Machine-learning estimates, not calculations

According to ML-estimated r2SCAN+rVV10, Mo3B2(201) [P4/mbm] with a LaPd3(100) [Pm-3m] overlayer has an interface separation energy of 3.7 J m⁻².
According to ML-estimated r2SCAN+rVV10, GaP(110) [F-43m] with a Zr5Si3(10-10) [P63/mcm] overlayer (remark: this method failed a lab check: work of separation) has an interface separation energy of 2.6 J m⁻².